Surrogate-model predictions

The Ge_Si-Mn_i pair in silicon was studied in estimated HSE06, where its binding energy (positive if they attract) (between neutral defects) equals 0.02 eV. Within ML-estimated HSE06, W occupying one Zr site with the Cu_Zr substitutional defect as its nearest neighbour in monoclinic ZrO2 (remark: shallow levels aren't counted) is found to have a +1/0 thermodynamic level (from VBM) of 1.5 eV. Ni(N) diffusing via V(N) in WC-type TaN was studied in ML-r2SCAN, where its migration barrier equals 4.32 eV. Within surrogate HSE06, a nearest-neighbor pair of substitutional O on the P sublattice and B in place of one In atom in zinc-blende InP is found to have a reaction energy gain for B_In(0) + O_P(0) + e⁻ → B_In–O_P(-1) of 0.42 eV. A chlorine interstitial beside a germanium atom occupying a carbon site in diamond was studied in ML-predicted HSE06, where its binding energy of the -1 complex equals 0.51 eV. Within ML-HSE06, Mg on the C site next to interstitial Cr in 4H-SiC is found to have an association energy for Mg_C(0) + Cr_i(+1) → Mg_C–Cr_i(+1) of 2.33 eV. A single Na atom replacing Ga adjacent to a vacancy left by a missing O atom in β-Ga2O3 was studied in estimated HSE06, where its binding energy (positive if they attract) (Na_Ga(-1) + v_O(+2) → Na_Ga–v_O(+1)) equals 1.87 eV. Sr on the Zn sublattice as a nearest neighbour of Ga occupying one Zn site in sphalerite (ZnS) was studied in ML-predicted HSE06 (remark: shallow levels aren't counted), where its thermodynamic charge transition level (+1/-1) from the valence band equals 3.08 eV. Within ML-predicted HSE06, a complex of a Sn_Al substitution and a beryllium atom at an interstitial site in wurtzite AlN (space group P63mc) is found to have a binding energy (positive if they attract) (between neutral defects) of 1.14 eV. A nearest-neighbor pair of a Si_Al substitution and Mo in place of one Al atom in α-Al2O3 was studied in ML-estimated HSE06, where its energy lowering upon pairing, Mo_Al(0) + Si_Al(+1) → Mo_Al–Si_Al(+1) equals 0.12 eV. Ag on the Ga sublattice as a nearest neighbour of a single Ca atom replacing Ga in crystalline InGaZnO4, with Ga and Zn ordered in rows was studied in estimated HSE06, where its complex binding energy for total charge +1 equals 0.4 eV. Within estimated HSE06, P on Hf's site next to a vacancy of Hf in monoclinic HfO2 is found to have a binding energy (positive if they attract) (between neutral defects) of 3.45 eV. Within ML-HSE06, Se on the O sublattice next to one F atom in place of a host O atom in wurtzite BeO (space group P63mc) (remark: shallow levels aren't counted) is found to have a +3/+2 charge-state transition energy above the VBM of 0.43 eV. Within ML-predicted HSE06, interstitial In next to interstitial O in bixbyite In2O3 (space group Ia-3) (remark: shallow levels aren't counted) is found to have a +3/+1 thermodynamic level (from VBM) of 1.09 eV. Within ML-estimated HSE06, one Ga atom in place of a host La atom in the first coordination shell of the Al_La substitutional defect in hexagonal La2O3 is found to have a neutral complex dissociation energy of 0.26 eV. Within estimated HSE06, a nearest-neighbor pair of a cobalt interstitial and substitutional phosphorus on the boron sublattice in bulk hexagonal BN is found to have a binding energy with the Fermi level at the valence band's top of -3.12 eV.